compound  space group  system  functional  surface energy [J/m²]
Co6NiCuSi4  Pm  (101) surface  ML-DFT (r2SCAN)  2.16